Values estimated by a neural network for real and hypothetical materials (not first-principles results):

With ML-HSE06 + SOC, we obtain for InGaAs (In fraction 0.9375)/In0.4375Al0.4375Ga0.125As0.8125Sb0.1875, coherently strained to (001)-oriented InP (remark: this method failed a lab check) a valence band offset of the first layer with respect to the second layer of 0.10 eV.

With ML-r2SCAN, we obtain for the La–Gd antisite pair in La3GdO6 (R-3, rhombohedral) (charge: 0) a total energy change on exchanging the positions of two nearby atoms of 0.14 eV.

With ML-r2SCAN with HSE06 band edges, we obtain for the diamond (100)/Sc5Sn3 interface (remark: this method failed a lab check) an E_c − E_F at the interface of 4.03 eV.

Calculations on a (110)-oriented Mo3Mn surface (Fm-3m, cubic) with ML-r2SCAN yield an electron work function of 4.56 eV.

With ML-r2SCAN, we obtain for amorphous La0.56Si0.37Al0.07O1.54N0.1 (remark: a learned potential made the glass) an energy of formation per atom of -3.31 eV per atom.

With an ML model of the study of a defect (r2SCAN, against HSE06's band edges), we obtain for V on In's site in In3AlP4 (P-43m) (remark: further charges may be stable) a defect formation enthalpy at mid-gap E_F under the growth conditions most favourable to the defect of 1.48 eV.

With ML-r2SCAN, we obtain for a (011)-oriented O2Sn surface (Pmma, orthorhombic) a r²SCAN ΔE_ads(O) of 3.22 eV.

Calculations on amorphous (MgO)0.641(TiO2)0.272(Nb2O5)0.087 with ML-r2SCAN with HSE06's shift (remark: a learned potential made the glass; this method failed a lab check) yield an estimated optical band gap E_g from the Tauc plot of 4.40 eV.

With ML-r2SCAN+rVV10, we obtain for a (100)-oriented BaCo2Sn4O11 surface (C2/c, monoclinic) an ionization energy of 3.91 eV.

With ML-HSE06, we obtain for Ag2CdSiTe4 (I-42m, tetragonal) an estimated band gap E_g of 1.13 eV.

With ML-r2SCAN, we obtain for the 6H-SiC (000-1)/YAs interface an interface energy of 2.32 J m-2.

With ML-r2SCAN+U and HSE06, we obtain for ordered Ba2Zr0.75Ti0.25TeO6 (Fm-3m, cubic) an ε(0) of 48.7.